# A fitted model's guesses for materials that may not exist (not calculations)

We ran ML-r2SCANh on Ba₈Bi₁₅VO₄₈ (space group P312, No. 149) and found that its ΔEf is -1.5 eV/atom.
We ran an ML model of the study of adsorption in HSE06 (starting from r2SCAN+rVV10's structures) on a (105) slab of Ta₂V₃MoPt₄₂ (space group P4/mmm, No. 123) and found that its HSE06-calculated hydrogen adsorption energy ΔE_H is -0.8 eV.
When a-Al₂O₃ with a largely disordered Zn metal gate is calculated with ML-DFT-r2SCAN (remark: a learned potential made the glass), the work of adhesion Wad for rigid separation is 0.8 J/m2.
When Ia-3 Sc2O3(100) on I41/a ZrGeO4(001) is calculated with ML-r2SCAN+rVV10 with HSE06 band edges, the VBO (Sc₂O₃ − ZrGeO₄) is 0.8 eV.
When β-Bi0.5In1.5O3/β-Al1.25Ga0.75O3 on β-Al0.25Ga1.75O3(001) is calculated with an ML model of a dielectric-dependent hybrid + spin-orbit coupling (remark: this method failed a lab check), the VBO (β-Bi₀.₅In₁.₅O₃ − β-Al₁.₂₅Ga₀.₇₅O₃) is 1.1 eV.
We ran ML-r2SCAN on a learned potential's paths on carbon vacancy (V_C) diffusion in La₂Mn₂Ge₂C (space group C2/m, No. 12) (path: the easiest) and found that its E_mig is 2.3 eV.
When the NbB₂/3C-SiC(001) interface is calculated with ML-r2SCAN with HSE06 band edges (remark: this method failed a lab check), the n-type Schottky barrier is 0.5 eV.
We ran ML-DFT-r2SCAN on Li4MgRu (space group P6/mmm) and found that its modulus of elasticity in shear is 17 GPa.